## Zr3TeO5 (Pmn21)
ML-r2SCAN, of the electrons alone, at long wavelengths results
n_max − n_min: 0.35

## Ga₂In₂GeAs₂S (P1)
ML-r2SCAN and r2SCAN+rVV10 results
n_max − n_min: 0.16

## SrZnCe2N4 (Cmcm)
ML-r2SCAN results
n_max − n_min: 0.28

## Mn3GeO8 (P63mc)
ML-r2SCAN+U and HSE06 results
n_max − n_min: 0.36

## ZnCdHg2TeS3 (P-1)
ML-HSE06 results
n_max − n_min: 0.11

## Cu₂SnSiSe₄ (P2₁/c)
ML-HSE06 results
n_max − n_min: 0.19

## Al₃BaGeAs₅ (Pm)
ML-HSE06 results
n_max − n_min: 0.16

## ZrTe₃O₈ (Ia-3)
ML-r2SCAN results
n_max − n_min: 0.00

## divanadium pentoxide (C2/c)
ML-HSE06 results
n_max − n_min: 0.54

## aluminium phosphite (P6₃/m)
ML-r2SCAN results
n_max − n_min: 0.04

## HoNb3Ni4O13 (P21/m)
ML-HSE06 results
n_max − n_min: 0.06

## Al₂Ge₂O₇ (C2/c)
ML-HSE06, of the electrons alone, at long wavelengths results
n_max − n_min: 0.02

## ZnSrBaSb₂ (Cmc2₁)
ML-r2SCAN and r2SCAN+rVV10 results
n_max − n_min: 0.06

## WZnCa₄O₇ (P-4)
ML-HSE06 results
n_max − n_min: 0.04

## Ba₅Te₂Mo₃O₁₅ (Aea2)
ML-r2SCAN results
n_max − n_min: 0.18

## Zr3GeO4F6 (Fm-3m)
ML-HSE06 results
n_max − n_min: 0.00

## KBaNa2Ga3O7 (R32)
ML-r2SCAN results
n_max − n_min: 0.02

## NbKO₂F₂ (P2₁/c)
ML-r2SCAN results
n_max − n_min: 0.33

## Sr6InCr(LaO3)6 (R-3)
ML-r2SCAN+U and HSE06 results
n_max − n_min: 0.04

## HgSnCdSe₄ (P-1)
ML-r2SCAN results
n_max − n_min: 0.13

## W₃NiSr₂O₁₂ (R-3m)
ML-HSE06 results
n_max − n_min: 0.18

## AlLiKRbF₆ (R-3m)
ML-HSE06 results
n_max − n_min: 0.00

## Sn₃Ba₃Rb₂TeS₇ (P-1)
ML-r2SCAN and r2SCAN+rVV10 results
n_max − n_min: 0.19

## MoNa₃O₄Cl (P4/nmm)
ML-r2SCAN results
n_max − n_min: 0.01

## HgAl₂MnNa₈Te₂ (P2₁)
ML-HSE06 results
n_max − n_min: 0.18

## NdVO4 (I41/amd)
ML-HSE06 results
n_max − n_min: 0.19

## Ca3GaAs3 (Pnma)
ML-HSE06 results
n_max − n_min: 0.09

## AgBiO2 (I-42d)
ML-HSE06 results
n_max − n_min: 0.04

## BiFeY₂O₆ (P2₁/c)
ML-HSE06 results
n_max − n_min: 0.08

## RuAlBa₂O₆ (Fm-3m)
ML-r2SCAN and HSE06 results
n_max − n_min: 0.01

## FeBaKTe₃ (Cmce)
ML-HSE06 results
n_max − n_min: 0.32

## V₂YLaO₈ (I-4m2)
ML-r2SCAN results
n_max − n_min: 0.20